Learned estimates of DFT results for materials that may not exist.

monoclinic Ba₃S₄O₂(110) in C2/c, from the bulk band edges by ML-r2SCAN+rVV10 → ionization energy 4.53 eV
trigonal LiSn₂F₉(0001) in P-3c1, from the bulk band edges by ML-DFT-r2SCAN → ionization energy 10.99 eV
tetragonal Rb₄SrMg₂C₃O₁₁ in I-4, T/K = 300 by ML-DFT-r2SCAN → κ_lat without phonon-isotope scattering 0.86 W/m-K
amorphous S-As-Ga-Se (23 at.% As, 14 at.% Ga and 12 at.% Se, balance S) by ML-r2SCAN+D3 (remark: a learned potential made the glass) → formation energy -0.24 eV atom⁻¹
Hf₄CuSi₄ deposited on diamond(001) by ML-DFT-r2SCAN → interface energy 3.49 J/m²
amorphous Al0.9Si0.1O1.55 on Ga2AsSb by ML-r2SCAN with hybrid band edges (remark: a learned potential made the glass; this method failed a lab check) → conduction-band offset ΔEc (Al₀.₉Si₀.₁O₁.₅₅ relative to Ga₂AsSb) 2.81 eV
tetragonal InAsS₄ in I-4, (As_S + S_As) defect complex, charge: 0 by ML-DFT-r2SCAN → swap energy ΔE_swap for two nearby atoms 3.03 eV
monoclinic Rb₂CW₂SeO₁₂(101) in C2/m by ML-DFT-r2SCAN → ionization energy 6.22 eV
MgVO(PO4) in P-1 by ML-r2SCAN+U → me* 5.0 m_e
ScZr2Ru3 in P-3m1 by ML-DFT-r2SCAN → intraband plasma energy at the r2SCAN level 5.26 eV
orthorhombic SrMgV₂O₇ in P2₁2₁2₁, Va_Sr migration, ion charge: 2, path: the easiest by ML-r2SCAN on a learned potential's paths → diffusion energy barrier 1.79 eV
Sc₂Pt deposited on diamond(110) by ML-DFT-r2SCAN → interface energy 3.21 J/m²
rhombohedral Rb₈AuI₄Cl₃ in R-3m by ML-r2SCAN+rVV10 → effective mass of a hole (m*h) 7.0 m_e
monolayer MoTe₂/PdBi₂ by ML-r2SCAN+rVV10 → work per unit area to rigidly separate the interface 0.35 J/m²
trigonal Ta₃NbZn₈(0001) in P3m1 by ML-DFT-r2SCAN → work function φ 4.39 eV
monolayer GeS/Sb(01-12) by ML-r2SCAN+rVV10 with HSE06 band edges (remark: this method failed a lab check) → φBn 1.14 eV